Crystal; Symmetry; Case; Method; Remark; Result
AuPb2 deposited on GaSb (100); -; -; ML-r2SCAN meta-GGA; -; interfacial energy γ 0.45 J/m²
KBi(BrO3)3(OH); P-1, #2; -; ML-r2SCAN meta-GGA; -; m_e* 2.35 mₑ
(01-12)-oriented Sc2Ga5O10 surface; R-3m, #166; -; ML-RPBE; -; RPBE-calculated adsorption energy E_ads for OH -0.28 eV
(201)-oriented Ni3Zn2N surface; Cmmm, #65; -; ML-r2SCAN meta-GGA; -; γ_surf 1.33 J/m²
Be4AlC2N; P6_3mc, #186; -; ML-r2SCAN+rVV10; -; m_h 0.85 mₑ
cubic TiN (100)/hexagonal Mg (0001) stack; -; -; ML-r2SCAN+rVV10; this method failed a lab check; work of separation 1.01 J/m²
Ta2Be3; Cmcm, #63; -; ML-r2SCAN meta-GGA; -; electron-phonon resistivity at 300 K 20.2 micro-ohm cm
CaBiAgSe2S; Cmcm, #63; -; ML-r2SCAN meta-GGA; -; m_e* 0.35 mₑ
(100)-oriented Sr3Mg2O5 surface; Immm, #71; -; ML-RPBE; -; DFT (RPBE) adsorption energy for H* 0.28 eV
Mo5Si3 deposited on CdS (000-1); -; -; ML-r2SCAN with HSE06 band edges; this method failed a lab check; electron barrier height 0.40 eV
MnAuSi2; P21; -; ML-r2SCAN, quasi-harmonic to first order; -; α_V/3 at room temperature (r2SCAN) 15.3 ppm/K
Re4Xe3O10F14; P-1, #2; -; ML-r2SCAN+rVV10; -; predicted energy band gap 2.20 eV
ordered Ca3Mg2Se1.25S3.75; R3m, #160; -; ML-r2SCAN meta-GGA; -; K_0 63 GPa
single-layer WS2/IrO2 (110); -; -; ML-r2SCAN+rVV10; -; rigid work of separation 0.55 J/m²
Y3Ni4B4C3; I4/mmm, #139; B–Ni exchange defect, charge: 0; ML-r2SCAN meta-GGA; -; defect formation energy E_form of a closely spaced antisite pair 2.59 eV
BaZn13; Fm-3c, #226; -; ML-r2SCAN meta-GGA; -; electron-phonon resistivity at 300 K 20.4 micro-ohm cm
a-Si-Al-Ti-O-N (cation ratio Si:Al:Ti = 72:19:9, N/(N+O) = 0.14); -; -; an ML model of a learned potential; -; density (d) 2.48 g/cm³
P4/mcc NbTe4(100) on Pm-3m BaSnO3(100), fit 2; -; -; ML-r2SCAN+rVV10; this method failed a lab check; work of separation 0.44 J/m²
(31-2)-oriented NaCo3P2 surface; C2/m, #12; -; ML-r2SCAN meta-GGA; -; γ_surf 1.23 J/m²
P3221 SiO2(10-10) on P21/m TiS3(001); -; -; ML-r2SCAN+rVV10 with HSE06 band edges; -; hole barrier from SiO2 into TiS3 -3.05 eV
BaFe4V2O12; Cm; -; ML-r2SCAN+U; -; E_form -2.13 eV atom⁻¹
single-layer GaTe/TiSe2; -; -; ML-r2SCAN+rVV10 with HSE06 band edges; this method failed a lab check; electron barrier height 1.67 eV
GaN–amorphous Zr0.8Si0.2O1.2 interface; -; -; ML-r2SCAN with hybrid band edges; "a learned potential made the glass; this method failed a lab check"; conduction band offset (barrier for electrons) 1.41 eV
GaAs/In0.125Ga0.875As0.9375P0.0625 on a (110) GaAs substrate; -; -; ML-HSE06 + spin-orbit coupling; this method failed a lab check; hole barrier from GaAs into In0.125Ga0.875As0.9375P0.0625 -0.04 eV
BaAg6Sn2; P4/mmm; (113) surface; ML-r2SCAN+rVV10; -; γ_surf 0.94 J/m²
ScCu deposited on Ge (110); -; -; ML-r2SCAN with HSE06 band edges; this method failed a lab check; electron barrier height 0.43 eV
amorphous SiO2/HfO2 stack with a layer of sodium oxide; -; -; ML-r2SCAN meta-GGA; "a learned potential made the glass; this method failed a lab check; the HfO2 is largely crystalline"; shift in threshold voltage -1.634 V
Ti4CAs2P; P-3m1, #164; -; ML-r2SCAN meta-GGA; -; K_0 157 GPa
Cs2GeTe3; C2/m, #12; -; an ML model of a calculation of effective masses (r2SCAN on HSE06's structure, without spin-orbit coupling); -; average hole effective mass 1.43 mₑ
Cu3Au (111) coating on β-gallia-type Ga2O3 (010); -; -; ML-r2SCAN+rVV10 with HSE06 band edges; -; electron barrier height 1.43 eV
In2BiTe; Pbcm; -; ML-DFT (PBEsol); -; E_form -0.13 eV atom⁻¹
crystalline NbRu on an amorphous HfO2 substrate, interfacial oxygen 2 nm⁻²; -; -; ML-r2SCAN meta-GGA; a learned potential made the glass; unrelaxed work of adhesion 3.28 J/m²